Surrogate-model predictions for possibly hypothetical materials (not first-principles results)

compound  symmetry  method  remark  result
Nb0.91W0.09O2.545 glass  -  ML-r²SCAN+rVV10  a learned potential made the glass  energy of formation ΔEf -2.76 eV atom⁻¹
C9H6O4Cu  I-4m2  ML-r²SCAN+rVV10  -  effective hole mass 9.7 mₑ
Nd2Te3  Pnma  ML-r²SCAN+rVV10  -  effective hole mass 0.52 mₑ
LiCuTe2Se2  Cm  ML-r²SCAN+rVV10  -  ΔHf -0.36 eV atom⁻¹